Surrogate-model predictions

Formula & Method & Remark & Work of separation [J/m²] \\
\hline
hexagonal LiPd(0001)/monoclinic Pd5B2(100) & ML-r2SCAN+rVV10 & - & 2.84 \\
hexagonal TiSe(10-10)/cubic Fe(110) & ML-r2SCAN+rVV10 & - & 2.88 \\
R-3m Sr3V2O8(0001) on P-3m1 ZrS2(0001) & ML-r2SCAN+rVV10 & - & 0.31 \\
hexagonal Ta4AlC3(0001)/orthorhombic NiSi(001) & ML-r2SCAN+rVV10 & - & 4.12 \\
Fm-3m HfN(100) on P4/mmm MnPt(001) & ML-r2SCAN+rVV10 & - & 2.75 \\
hexagonal YB2(10-11)/orthorhombic SrH2(011) & ML-r2SCAN+rVV10 & this method failed a lab check: work of separation & 1.28 \\
hexagonal Ru(10-10)/rhombohedral KErTe2(10-14) & ML-r2SCAN+rVV10 & this method failed a lab check: work of separation & 1.86 \\
hexagonal Hf5Ge3(10-10)/antifluorite K2Te(110) & ML-r2SCAN+rVV10 & this method failed a lab check: work of separation & 0.96 \\
tetragonal WO3(001)/sulvanite-type Cu3TaTe4(100) & ML-r2SCAN+rVV10 & - & 0.42 \\
cubic ScPt3(100)/tetragonal ZnGa2Te4(100) & ML-r2SCAN+rVV10 & this method failed a lab check: work of separation & 1.64 \\
B1 TbTe(100)/hexagonal MoTe2(0001) & ML-r2SCAN+rVV10 & this method failed a lab check: work of separation & 0.56 \\
P6222 NbGe2(0001) on Cmce P(010) & ML-r2SCAN+rVV10 & this method failed a lab check: work of separation & 1.06 \\
hexagonal Re(10-10)/tetragonal Cu2ZnGeS4(001) & ML-r2SCAN+rVV10 & this method failed a lab check: work of separation & 1.85 \\
Pnma GdScO3(001) on Pnma Na2S5(110) & ML-r2SCAN+rVV10 & - & 1.1 \\
Pnma NiGe(001) on P4/mmm MnIr(110) & ML-r2SCAN+rVV10 & - & 3.46 \\
cubic VN(100)/antifluorite Ir2P(100) & ML-r2SCAN+rVV10 & - & 3.22 \\
orthorhombic PdSi(011)/orthorhombic AuSn4(001) & ML-r2SCAN+rVV10 & - & 1.66 \\
hexagonal CrSb(10-10)/orthorhombic Bi2TeO5(100) & ML-r2SCAN+rVV10 & this method failed a lab check: work of separation & 0.24 \\
monoclinic TiS3(001)/HfO2(010) (Pbca) & ML-r2SCAN+rVV10 & - & 0.31 \\
P42/mnm RuIn3(101) on P-3m1 Nd2O3(0001) & ML-r2SCAN+rVV10 & - & 0.89 \\
TaB(111) (CrB type) covered by Hf(0001) & ML-r2SCAN+rVV10 & this method has passed no lab check, and failed one on pairs that react & 4.88 \\
hexagonal WN(0001)/orthorhombic SiSe2(110) & ML-r2SCAN+rVV10 & this method failed a lab check: work of separation & 1.03 \\
Rh(001) on AlN(11−20) (wurtzite structure) & ML-r2SCAN+rVV10 & this method failed its lab check & 2.7 \\
tetragonal LaOBr(001)/rhombohedral KErTe2(11-20) & ML-r2SCAN+rVV10 & - & 0.26 \\
orthorhombic BaI2(101)/cubic HfO2(110) & ML-r2SCAN+rVV10 & - & 0.71 \\
cubic ScS(100)/monoclinic Sb2AsS2(20-1) & ML-r2SCAN+rVV10 & this method failed a lab check: work of separation & 0.56 \\
orthorhombic Pb2OClF(010)/antiferroelectric PbZrO3(001) & ML-r2SCAN+rVV10 & - & 0.63 \\
BiOCl(001) (matlockite type) covered by Na(110) & ML-r2SCAN+rVV10 & this method failed a lab check: a work of adhesion's change between two substrates & 0.64 \\
ScB2(10−11) (aluminium diboride type) covered by Co(0001) & ML-r2SCAN+rVV10 & this method has passed no lab check, and failed one on pairs that react & 3.95 \\
C(110) (diamond structure) covered by Ce(111) & ML-r2SCAN+rVV10 & this method failed its lab check & 4.46 \\
β-DyH2(111)/tetragonal TiH2(101) & ML-r2SCAN+rVV10 & - & 1.66 \\
hexagonal AuSn(10-10)/zircon-type CaCrO4(101) & ML-r2SCAN+rVV10 & this method failed a lab check: work of separation & 0.63 \\